compound; space group; functional; G-modulus [GPa]
K₂NaPO₄; Pnma; ML-r²SCAN+rVV10; 24.2
Mg3BiI3; P21/m; ML-r²SCAN+rVV10; 10.8